Estimates, from a fitted model

ML-estimated bandgap [eV]
NdIO 4.45
La0.08Bi1.92S3 1.16
BaNi2P2S8 1.91
CaTi₀.₉₇Pt₀.₀₃F₆ 5.05
tetragonal BiSbYO₄Br (P4/mmm, no. 123) 2.18
Ca2SO3 3.92
Bi₀.₄₆Sb₁.₅₄Se₂.₇S₀.₃ 0.99
Cs₂FeF₄ 3.95
Ni3LiSn2O6 (C2/c) 2.23
hexagonal Cs₆HgSe₄ (P6₃mc, no. 186) 2.33
Sb₃GaSn₂Se₈ 0.95
Bi₀.₄₃Y₁.₅₇Ti₂O₇ 3.12
Fe0.1683Co0.0017ZrSe2 0.43
Ba6.72Zn0.28B3O9F5 5.13
Cu₀.₆Li₀.₄FeS₂ 0.78
NaK₂Al₆Sb₂P₅ 1.47
CS₂ClO₂ 3.48
AgAlSiTe₄ 1.72
LiSb₀.₀₄Nb₀.₉₆O₃ 3.82
CrH₉Br₂.₈₈N₃O₀.₁₂ 2.43
K₃NaGe₃Se₈ 2.29
Cu0.4745Ag0.1755Ga0.615Ge0.375S2 2.39
SrSiAs₂ 1.44
Cs6Ge3Fe2I22 1.69